Estimated by a model fitted to DFT

We ran surrogate r2SCAN+rVV10 on HfMo₂(110) on a Ru₇B₃(112̄0) substrate and found that its ideal work of separation is 5.7 J/m². When Sc(0001)/N-terminated TaN(0001) (tungsten carbide type) is calculated with surrogate r2SCAN+rVV10 (remark: this method has passed no lab check, and failed one on pairs that react), the ideal work of separation is 7.25 J/m². When YGe(111) on an AlGaAs₂(001) [zincblende (100)] substrate is calculated with surrogate r2SCAN+rVV10 (remark: this method failed a lab check: work of separation), the ideal work of separation is 1.31 J/m². We ran surrogate r2SCAN+rVV10 on Sc(0001)/CuAl2-structured Ta₂Si(101) (remark: this method has passed no lab check, and failed one on pairs that react) and found that its ideal work of separation is 3.48 J/m². We ran surrogate r2SCAN+rVV10 on Mo₅Si₃(100) on an AcOCl(001) substrate (remark: this method failed a lab check: work of separation) and found that its ideal work of separation is 0.76 J/m². When SrGa₂Te₄(010) on a Rb₂PtCl₆(111) substrate is calculated with surrogate r2SCAN+rVV10, the ideal work of separation is 0.39 J/m². We ran surrogate r2SCAN+rVV10 on Fm-3m TaN(100) on R-3m Y2C(10-14) and found that its ideal work of separation is 2.41 J/m². We ran surrogate r2SCAN+rVV10 on Gd₃BiO₃(100) on a GaAs(110) substrate and found that its ideal work of separation is 1.18 J/m². When Pm-3m ScPd3(111) on Pm-3m ScPt3(111) is calculated with surrogate r2SCAN+rVV10, the ideal work of separation is 4.25 J/m². When RuGe(100) on a SiC₂N₄(100) substrate is calculated with surrogate r2SCAN+rVV10, the ideal work of separation is 1.15 J/m². We ran surrogate r2SCAN+rVV10 on Ru(0001)/Ta-terminated ε-Fe2N-structured Ta₂N(0001) (remark: this method has passed no lab check, and failed one on pairs that react) and found that its ideal work of separation is 6.03 J/m². When Re(0001)/Si-terminated A15-structured Mo₃Si(110) is calculated with surrogate r2SCAN+rVV10 (remark: this method has passed no lab check, and failed one on pairs that react), the ideal work of separation is 4.82 J/m².